Estimates, from a fitted model

# ML-estimated thermal conductivity [W/(m K)]; ML-estimated bulk modulus [gigapascals]; ML-estimated indentation hardness [gigapascals]; ML-estimated enthalpy of formation ΔH_f [eV/atom]; ML-estimated Debye temperature [kelvin]
Mo2 O6 Si1, 8.2, 210, 13.2, -2.36, 616
rhombohedral As1 Bi3 Se3 [R3m], 0.54, 43.3, 0.89, -0.26, 164
rhombohedral In0.97Sc0.03GeTe3 [R-3], 0.69, 32.7, 1.27, -0.27, 166
Be2 Mg1 Rb6 S2 Te4, 0.67, 19.9, 1.13, -1.14, 157
NaO6ScZr2, 3.10, 147, 10.1, -3.53, 573
Zr0.75Y0.25Re2, 13.7, 241, 10.7, -0.30, 259
Br4 Ce1 O12, 1.65, 26.8, 2.36, -0.52, 236
InCu0.75Ag0.2Te1.9Se0.1, 1.66, 41.5, 1.68, -0.33, 187